Surrogate-model predictions

At the ML-predicted r²SCAN+rVV10 level, tetragonal Zr2Si(211) on top of NaCl-type KI(110) (remark: this method failed a lab check: work of separation) shows a W_sep of 0.57 J/m².